# Machine-learning estimates (not simulated directly)

β-(In0.125Ga0.875)2O3/β-(Al0.625Ga0.375)2O3 heterojunction on β-AlIn0.25Ga0.75O3(010) by an ML model of a dielectric-dependent hybrid with spin–orbit coupling (remark: this method failed a lab check) -> conduction band offset ΔEc (positive if lower in β-In0.25Ga1.75O3) 1.58 eV
Sr0.5Pb0.5TiO3/SrZr0.5Hf0.5O3 on PbHfO3(001) by an ML model of a dielectric-dependent hybrid with spin–orbit coupling (remark: this method failed a lab check) -> valence band offset ΔEv (positive if lower in SrZr0.5Hf0.5O3) 1.39 eV
orthorhombic Zn3Sb12Au in Cmmm by ML-r2SCAN -> resistivity ρ at 300 K 52 μΩ cm
trigonal V2MnO6 in P-31m by ML-r²SCAN+U and HSE06 -> static dielectric constant ε0 45.3
Ca2GaFeO5 in Pnma, (101) surface by ML-r2SCAN -> VBM depth below vacuum 4.39 eV
Na2MgF4 in P21/c by ML-r2SCAN (remark: without LO-TO splitting) -> highest phonon wavenumber at q = 0 (without LO–TO splitting) 524 cm⁻¹
orthorhombic ScSr2BiO5 in Ima2 by ML-r2SCAN -> electron band mass 0.73 m₀
double-layer TaRuTe4 by ML-r²SCAN+rVV10 (remark: this method failed a lab check) -> work of adhesion 0.365 J/m2
a-Al2O3 with a crystalline W3YN4 metal gate by ML-r2SCAN (remark: a learned potential made the glass; this method failed a lab check) -> effective workfunction Φ_eff 4.08 eV
monoclinic Sn2Nd12As3P9F4 in P21 by ML-r²SCAN, without spin-orbit coupling, averaged at 300 K, over all directions -> average effective mass of holes 0.75 m₀
monoclinic scandium niobate (010)/α-Co2Si(001) by ML-r²SCAN+rVV10 (remark: this method failed a lab check) -> interfacial work of separation 1.38 J/m2
rhombohedral BP in R-3m, (0001) surface by ML-r2SCAN -> VBM depth below vacuum 5.51 eV
Zr2Ni/zinc oxide (10-10) by ML-r²SCAN with HSE06 band edges (remark: this method failed a lab check) -> Schottky barrier Φn -0.25 eV
HfTi3O8 in P2/c, at 300 K by ML-r2SCAN -> lattice thermal conductivity κ_pure of isotopically pure material 3.8 W m-1 K-1
Zn2AuAlTe4 in I-42m, interstitial I by an ML model of the study of a defect (r²SCAN, against HSE06's band edges) (remark: further charges may be stable) -> defect formation energy E_f (EF at midgap, most favorable chemical potentials) 3.22 eV
melt-quenched amorphous silicon magnesium titanium oxynitride (Si0.45Mg0.45Ti0.1O1.089N0.307) by ML-r2SCAN (remark: a learned potential made the glass) -> estimated band gap (tail states included) 2.53 eV